Output of a DFT surrogate for known or invented materials (not first-principles results).

ML-r2SCAN+rVV10 with HSE06 band edges predicts that the CuAlO₂(01−12)–Pt₃Sn(111) interface has a φ_Bn of 2.0 eV.
an ML model of the study of adsorption in HSE06+D4 (starting from r2SCAN's structures) gives the (10-11) surface of Ti2Pd2InAl (space group P-6m2) an E_ads of OH (HSE06+D4) of -1.7 eV.
ML-r2SCAN with HSE06 band edges gives the VH₂–SiGe(100) interface (remark: this method failed a lab check) a φ_Bn of 0.6 eV.
ML-r²SCAN gives V_Lu× in Lu₃ThRh₃ (space group R3m) (Lu-rich) a formation energy of 2.5 eV.
ML-r2SCAN+rVV10 gives 1L HfS₂ in contact with Cu(111) an unrelaxed interfacial cleavage energy of 1.0 J/m2.
ML-r2SCAN+rVV10 with HSE06 band edges predicts that a cubic ScPd₃(110) contact to orthorhombic Ca₃GeO(001) (remark: this method failed a lab check) has a φ_Bn of 0.8 eV.
ML-r²SCAN predicts that a (101)-oriented surface of Sc₂Ni₉Zn (space group P4/mmm) has a surface energy γ of 2.1 J/m2.
ML-r²SCAN gives Sr₂RhO₃F (space group P4/nmm) (T = 300 K) a lattice thermal conductivity without isotope scattering of 2.9 W/(m K).
ML-r²SCAN gives BaCaPdAu (space group R3m) an estimated electronic band gap of 0.0 eV.
ML-r2SCAN+D3 gives a-Ga₁₄Si₉Sb₁₀Se₃₂S₃₅ (remark: a learned potential made the glass) a formation energy per atom of -0.4 eV per atom.
ML-r2SCAN+rVV10 with HSE06 band edges predicts that 1L PtTe₂ in contact with WSi₂(110) (remark: this method failed a lab check) has a φ_Bn of 0.8 eV.
ML-r2SCAN+rVV10 gives As and Al on each other's sites in Al4AsP3 (space group Amm2) (charge: 0) an antisite pair formation energy (nearby sites) of 3.2 eV.
ML-r2SCAN+rVV10 gives In₂GeTe (space group P-4m2) an elastic shear modulus of 21 GPa.
ML-HSE gives V_In in ordered In₀.₂₅Al₀.₇₅As (space group Cm) (remark: further charges may be stable) a (0/1-) CTL above the VBM of 0.5 eV.
ML-GGA-PBEsol gives Y4GeMn2 (space group I4/mmm) a bulk resistivity at room temperature of 140 μΩ·cm.
ML-r²SCAN predicts that LiCo₁₄Ni₆ (space group I4/m) has an unscreened plasma frequency of 5.6 eV.
ML-r²SCAN gives NbO(AsO₄) (space group P4/n) a m_h* of 4 m_e.
ML-r2SCAN with HSE06's shift gives amorphous 65.8TiO₂–20.1La₂O₃–14.1Ta₂O₅ (mol%) (remark: a learned potential made the glass; this method failed a lab check) an estimated Tauc gap energy E_T of 4.4 eV.
ML-r²SCAN gives Y₄C₄Te (space group P-1) a bulk resistivity at room temperature of 93 μΩ·cm.
ML-r²SCAN predicts that amorphous 23.9Ta₂O₅–42.6SiO₂–28.4SrO–5.2La₂O₃ (mol%) (remark: a learned potential made the glass) has a formation energy per atom of -3.1 eV per atom.
ML-HSE06 with spin–orbit coupling gives the Zn₀.₀₆₂₅Cd₀.₉₃₇₅Te/Hg₀.₂₅Zn₀.₂₅Cd₀.₅Te heterojunction grown on CdTe(110) (remark: this method failed a lab check) a valence band step from Hg₀.₂₅Zn₀.₂₅Cd₀.₅Te to Zn₀.₀₆₂₅Cd₀.₉₃₇₅Te of -0.2 eV.
ML-r2SCAN+U gives BaCu₂(P₂O₇)₂ (space group P-1) a m_h* of 7 m_e.
ML-r2SCAN+rVV10 predicts that MoGe₃P₅ (space group P2₁/m) has a formation energy of -0.1 eV per atom.
ML-HSE predicts that Mn₃Mg₂O₂N₂ (space group R-3m) has an ion-clamped dielectric constant of 5.5.